Output of a DFT surrogate for real and hypothetical materials (not first-principles results).

Within ML-r2SCAN+rVV10 shifted to the HSE06 gap, AuSbS2 (R-3m, #166) is found to have a direct optical absorption onset E_onset at 1 μm⁻¹ of 2.3 eV. Os4H12Cl4FeNi (Pma2, #28) was studied in ML-r2SCAN+rVV10 shifted to the HSE06 gap, where its direct optical absorption onset E_onset at 1 μm⁻¹ equals 2.3 eV. Within ML-r2SCAN+rVV10 shifted to the HSE06 gap, Si6H10NO5P (P-1, #2) is found to have a direct optical absorption onset E_onset at 1 μm⁻¹ of 5.7 eV. MnAtH2I (Cmme) was studied in ML-r2SCAN+U+rVV10 shifted to the HSE06 gap, where its direct optical absorption onset E_onset at 1 μm⁻¹ equals 3.9 eV. Within ML-r2SCAN+rVV10 shifted to the HSE06 gap, LaYI2Br4 (Cm, #8) is found to have a direct optical absorption onset E_onset at 1 μm⁻¹ of 4.2 eV. Within ML-r2SCAN shifted to the HSE06 gap, Ba2Ga3Se6O16F5 (P4/mbm, #127) is found to have a direct optical absorption onset E_onset at 1 μm⁻¹ of 5.9 eV. Within ML-r2SCAN+rVV10 shifted to the HSE06 gap, thallium aluminum tungsten oxide (TlAlW2O8) (P-3m1, #164) is found to have a direct optical absorption onset E_onset at 1 μm⁻¹ of 6.0 eV. Within ML-r2SCAN+rVV10 shifted to the HSE06 gap, Rb6O(AsO4)Cl (F-43m, #216) is found to have a direct optical absorption onset E_onset at 1 μm⁻¹ of 2.9 eV. Within ML-r2SCAN shifted to the HSE06 gap, yttrium gallium molybdenum oxide (YGaMoO6) (P4_2nm, #102) is found to have a direct optical absorption onset E_onset at 1 μm⁻¹ of 3.3 eV. Within ML-r2SCAN shifted to the HSE06 gap, MgAlZn7Sn7F47 (Fm-3m, #225) is found to have a direct optical absorption onset E_onset at 1 μm⁻¹ of 6.7 eV. Na2AgCl3 (Immm) was studied in ML-r2SCAN+rVV10 shifted to the HSE06 gap, where its direct optical absorption onset E_onset at 1 μm⁻¹ equals 5.2 eV. Within ML-r2SCAN+rVV10 shifted to the HSE06 gap, CaN2Br2 (C2/m, #12) is found to have a direct optical absorption onset E_onset at 1 μm⁻¹ of 6.6 eV. Within ML-r2SCAN+rVV10 shifted to the HSE06 gap, C3H20I2N2O5Pt (P-1, #2) is found to have a direct optical absorption onset E_onset at 1 μm⁻¹ of 3.6 eV. Cs2K2CoCuBr8 (Cc, #9) was studied in ML-r2SCAN+rVV10 shifted to the HSE06 gap, where its direct optical absorption onset E_onset at 1 μm⁻¹ equals 1.6 eV. Within ML-r2SCAN shifted to the HSE06 gap, FrH2AsO4 (Fdd2, #43) is found to have a direct optical absorption onset E_onset at 1 μm⁻¹ of 6.3 eV. ordered PuOI0.5Cl0.5 (I4mm, #107) was studied in ML-r2SCAN+rVV10 shifted to the HSE06 gap, where its direct optical absorption onset E_onset at 1 μm⁻¹ equals 2.5 eV. (NH4)2SnF6 (P-3m1, #164) was studied in ML-r2SCAN+rVV10 shifted to the HSE06 gap, where its direct optical absorption onset E_onset at 1 μm⁻¹ equals 8.1 eV. Within ML-r2SCAN+rVV10 shifted to the HSE06 gap, potassium sodium tungsten sulfide (KNaWS4) (P2_1/m, #11) is found to have a direct optical absorption onset E_onset at 1 μm⁻¹ of 2.8 eV. C5F5NiN5O3 (P-1) was studied in ML-r2SCAN+rVV10 shifted to the HSE06 gap, where its direct optical absorption onset E_onset at 1 μm⁻¹ equals 3.8 eV. Within ML-r2SCAN+rVV10 shifted to the HSE06 gap, C28H12F4N4O2Se2 (P-1, #2) is found to have a direct optical absorption onset E_onset at 1 μm⁻¹ of 2.0 eV. C14H12BrNSn4 (C2, #5) was studied in ML-r2SCAN+rVV10 shifted to the HSE06 gap, where its direct optical absorption onset E_onset at 1 μm⁻¹ equals 3.2 eV. B2SeSF14 (I23, #197) was studied in ML-r2SCAN+rVV10 shifted to the HSE06 gap, where its direct optical absorption onset E_onset at 1 μm⁻¹ equals 6.4 eV. scandium silver sulfide (ScAg3S3) (R-3, #148) was studied in ML-r2SCAN shifted to the HSE06 gap, where its direct optical absorption onset E_onset at 1 μm⁻¹ equals 2.3 eV. Na2Ag(HF2)F4 (Pnnm, #58) was studied in ML-r2SCAN shifted to the HSE06 gap, where its direct optical absorption onset E_onset at 1 μm⁻¹ equals 3.8 eV. Within ML-r2SCAN+rVV10 shifted to the HSE06 gap, barium tin telluride (BaSnTe2) (P2_1/c, #14) is found to have a direct optical absorption onset E_onset at 1 μm⁻¹ of 1.8 eV. LaCu3S3 (R-3) was studied in ML-r2SCAN shifted to the HSE06 gap, where its direct optical absorption onset E_onset at 1 μm⁻¹ equals 2.5 eV. Sr2HgAs2 (Cmc21) was studied in ML-r2SCAN shifted to the HSE06 gap + spin-orbit coupling, where its direct optical absorption onset E_onset at 1 μm⁻¹ equals 0.6 eV. CaSe6O13 (R-3, #148) was studied in ML-r2SCAN+U shifted to the HSE06 gap, where its direct optical absorption onset E_onset at 1 μm⁻¹ equals 4.8 eV. Within ML-r2SCAN shifted to the HSE06 gap, In2TeO6 (P-31m) is found to have a direct optical absorption onset E_onset at 1 μm⁻¹ of 3.3 eV. Within ML-r2SCAN shifted to the HSE06 gap, strontium potassium oxide (SrK2O2) (I4_1/amd, #141) is found to have a direct optical absorption onset E_onset at 1 μm⁻¹ of 3.6 eV. Within ML-r2SCAN shifted to the HSE06 gap, Ag16SbAs7P8S32 (P-1, #2) is found to have a direct optical absorption onset E_onset at 1 μm⁻¹ of 2.5 eV. Within ML-r2SCAN+U+rVV10 shifted to the HSE06 gap, MnMo2Ru2ICl15 (Pbcn, #60) is found to have a direct optical absorption onset E_onset at 1 μm⁻¹ of 1.5 eV.